Values estimated by a neural network for materials that may not exist (not simulated directly)

Calculations on Ti2In2Cu3Ni(3 3 1) (Fm-3m, No. 225) with ML-DFT-r2SCAN yield a work function φ of 4.3 eV.
Calculations on Ru interstitial migration in Nb2Ru5GaB2 (P4/mbm, No. 127) (path: the easiest) with ML-r²SCAN on a learned potential's paths yield a migration energy barrier of 0.4 eV.
With ML-GW (G0W0 from r²SCAN), we obtain for ScW2N5 (P21/c) an estimated bandgap energy of 2.4 eV.
Calculations on the Au–Sc antisite pair in Au3Sc (Pmmn, No. 59) (charge: 0) with ML-DFT-r2SCAN yield a defect formation energy E_form of a closely spaced antisite pair of 1.7 eV.
With ML-DFT-HSE06, we obtain for the point defect N_S in gallium(II) sulfide (GaS) (P-6m2, No. 187) (remark: further charges may be stable) a charge-state transition level (+1/0) referenced to the VBM of 0.1 eV.
Calculations on Sc3V3Ge3RhW4 (Pm, No. 6) with ML-DFT-r2SCAN yield an enthalpy of formation of -0.4 eV/atom.
Calculations on Ba4Mn2TaScO11F (Cm) with ML-DFT-HSE06 yield an estimated bandgap energy of 2.3 eV.
With ML-r²SCAN+rVV10, we obtain for C2/m TaAs2(100) on P63/mmc Mg(10-11) (remark: this method failed a lab check) an interfacial work of separation of 2.0 J/m².
Calculations on TaAlAsO6 (P-1, No. 2) with ML-DFT-r2SCAN yield an estimated bandgap energy of 3.4 eV.
With ML-r²SCAN+rVV10, we obtain for amorphous B-Al-O (cation ratio B:Al = 71:29) (remark: a learned potential made the glass) a formation energy of -2.7 eV/atom.
With ML-HSE06 + SOC, we obtain for the Al0.125Ga0.875As0.8125Sb0.1875/InGaP (31.25% In) interface on In0.375Al0.625As(001) (remark: this method failed a lab check) an E_c(In0.3125Ga0.6875P) - E_c(Al0.125Ga0.875As0.8125Sb0.1875) of 0.2 eV.
Calculations on TaSnB (Cmcm, No. 63) with ML-DFT-r2SCAN yield an estimated bandgap energy of 0.0 eV.
Calculations on monolayer MoSi2N4 on Al(100) with ML-r²SCAN+rVV10 with HSE06 band edges (remark: this method failed a lab check) yield an E_c − E_F at the interface of 0.6 eV.
Calculations on the Ni3Ge/β-Ga2O3 (100) contact with ML-r²SCAN with HSE06 band edges (remark: this method failed a lab check) yield an E_c − E_F at the interface of 0.4 eV.
Calculations on amorphous Ge54Te25As21 with an ML model of a learned potential yield a density of 5.1 g/cc.
With ML-r²SCAN with HSE06's shift, we obtain for amorphous hafnium lanthanum scandium oxide (La/(Hf+La+Sc) = 0.46, Sc/(Hf+La+Sc) = 0.06) (remark: a learned potential made the glass; this method failed a lab check) an estimated E_g (Tauc) of 5.4 eV.
With ML-DFT-r2SCAN, we obtain for InGa3Cu4Se8(1 0 5) (I4/mmm, No. 139) a surface energy per unit area of 0.3 J/m².
Calculations on TiSe2 (0001) deposited on ZnO (11-20) with ML-r²SCAN+rVV10 (remark: this method failed a lab check) yield an interfacial work of separation of 0.4 J/m².
With an ML model of a learned potential, we obtain for amorphous MgSiSrON (19.4 at.% Mg, 15.4 at.% Si, 9.2 at.% Sr, 49.3 at.% O and 6.7 at.% N) a density of 3.2 g/cc.
With ML-DFT-r2SCAN, we obtain for K6InSe2F3 (P21, No. 4) a m_e* of 1.0 mₑ.
With ML-DFT-r2SCAN, we obtain for Nb2Fe3Si6Ru3 (Cmc21, No. 36) a ρ(300 K) of 106 micro-ohm cm.
Calculations on Zn vacancy hopping in ZnNiO2 (R-3m, No. 166) (ion charge: 1, path: the easiest) with ML-r²SCAN on a learned potential's paths yield a migration energy barrier of 0.9 eV.
With ML-r²SCAN+rVV10, we obtain for LaYPtO5 (C2/m, No. 12) an enthalpy of formation of -2.7 eV/atom.
Calculations on amorphous zirconium lanthanum strontium oxide (La/(Zr+La+Sr) = 0.24, Sr/(Zr+La+Sr) = 0.07) with ML-r²SCAN+rVV10 (remark: a learned potential made the glass) yield an E-modulus of 113 GPa.